crystal; symmetry; method; remark; estimated band gap Eg [eV]
K2SrMgAs2; P-4m2; ML-HSE06 hybrid DFT; -; 1.63
Y3MnInS7; Amm2; ML-GW (G0W0 from r2SCAN); -; 2.55
K2Rb4Sr3U6O21; Cc; ML-HSE06 hybrid DFT; -; 3.23
NiGaReO6; P42nm; ML-HSE06 hybrid DFT; -; 2.25
X1-Ho2SiO5; -; ML-HSE06 hybrid DFT; 4f levels left out; 6.62
Be8BCl3F16; Imm2; ML-G0W0 with spin-orbit coupling; -; 9.37
Li6V3Cu4IrSe6S8; P4mm; ML-HSE06 hybrid DFT; -; 1.48
Cu4Ca4NiO9; Cm; ML-HSE06 hybrid DFT; -; 2.61
DyY7O12; P1; ML-HSE06 hybrid DFT; 4f levels left out; 5.72
La6Ni7As12Se7; I4/mmm; ML-HSE06 hybrid DFT; -; 0.00
Mg2In2RhVS9; C2221; ML-HSE06 hybrid DFT; -; 1.40
Rb4Ni3F10; I4/mmm; ML-HSE06 hybrid DFT; -; 6.25
Pb9O4Br10; P4/n; ML-HSE06 hybrid DFT; -; 3.64
Mg4Ru2O9; P-1; ML-HSE06 hybrid DFT; -; 2.48
Zn2GaAsN4; I-42m; ML-DD-RSH-CAM with spin-orbit coupling; -; 3.08
Ba6IrS2I3; C2/m; ML-HSE06 hybrid DFT; -; 0.00
ordered K0.75Li0.25Si; Pnma; ML-HSE06 hybrid DFT; -; 2.06
LuCuBe(PO4)F4; C2/c; ML-HSE06 hybrid DFT; -; 4.61
Mg3WC4; Pmn21; ML-HSE06 hybrid DFT; -; 0.95
Cu2CdSiTe2S2; C2; an ML model of an optimally tuned hybrid with spin-orbit coupling; -; 1.72
ScHf2Al6; P6/mmm; ML-HSE06 hybrid DFT; -; 0.00
Pd2PtSe6; C2/m; ML-HSE06 hybrid DFT; -; 0.08
SnCo2F8; P-1; ML-HSE06 hybrid DFT; -; 3.85
Ce2SiNbN5; Cmc21; ML-HSE06 hybrid DFT; -; 0.15